Source of all values: a machine-learned model estimating the named method's output, not calculations or measurements. Some random noise has been added.

If estimated r2SCAN is used for Rh(111) deposited over a sheet density of 8.1e14 O atoms per cm² on monazite-type LaPO4(010) (remark: not checked against measurements), the resulting work of separation is about 0.2 J/m2.
In the estimated r2SCAN description of the Ag(001)/Pd2Si(11-21) (Fe2P structure) junction incorporating 9.4 atoms/nm² of S (remark: not checked against measurements), the interfacial work of separation (both surfaces relaxed, impurity retained by the one that binds it more strongly) is 1.2 J/m2.
Based on estimated r2SCAN, the work of separation (relaxed, with the impurity staying on whichever surface gives the lower energy) for Sn(100) in contact with V-ended SrVO3(001) (cubic perovskite structure) across an interface containing F at a dose of 5.5e14 cm^-2 (remark: not checked against measurements) is estimated at 0.4 J/m2.
The estimated r2SCAN number for the work of separation (relaxed, with the impurity staying on whichever surface gives the lower energy) of Ta(110) deposited over C at an areal density of 11.9 nm^-2 on B-type pentoxide-type Nb2O5(111) (remark: not checked against measurements) is about 0.0 J/m².
When Ni2Si(210) (Co2Si structure) coated with Au(111), with H at 0.50 monolayer coverage at the boundary (remark: this method has passed no lab check, and failed one on pairs that react) is treated with estimated r2SCAN+rVV10, the relaxed work of separation (impurity left on the energetically preferred surface) is about 1.7 J/m2.
The work of separation (relaxed, with the impurity staying on whichever surface gives the lower energy) that estimated r2SCAN+rVV10 assigns to Cr(110) on CrB-type NbB(111) with 8.1 Ti atoms per square nanometre where the two meet (remark: this method has passed no lab check, and failed one on pairs that react) is about 3.15 J/m².
The estimated r2SCAN+rVV10 functional places the interfacial work of separation (both surfaces relaxed, impurity retained by the one that binds it more strongly) for Pd(111)/C-ended WC(0001) (tungsten carbide structure) with 3.4e14 atoms/cm² of Zr between film and substrate (remark: this method has passed no lab check, and failed one on pairs that react) at about 3.2 J/m².
Within estimated r2SCAN+rVV10, the relaxed work of separation for the interface between TiN(001) and Ti-ended aluminium diboride-type TiB2(0001) containing B at a coverage of 0.50 ML (remark: this method has passed no lab check, and failed one on pairs that react) comes to 2.8 J/m².
We consider the Ir(111)/quartz-type GeO2(0001) boundary decorated with 1.3e15 atoms/cm² of Cr (remark: not checked against measurements), for which the estimated r2SCAN relaxed adhesion energy (work per area to split the interface, minimized over which surface keeps the impurity) is about 1.7 J/m2.
The entry for a film of Bi(0001) on LaB6(111) (calcium hexaboride structure) with N at a dose of 3.4e14 cm^-2 at the interface (remark: this method has passed no lab check, and failed one on pairs that react) records the estimated r2SCAN+rVV10 relaxed work of separation as 0.55 J/m².
We report the estimated r2SCAN work of adhesion (energy per area to part the interface into relaxed surfaces, leaving the impurity where the energy is lower) for Nb(110) bonded to Ti-ended Mn5Si3-type Ti5Si3(0001) with F at 1.11 monolayer coverage in between (remark: not checked against measurements) as 1.27 J/m².
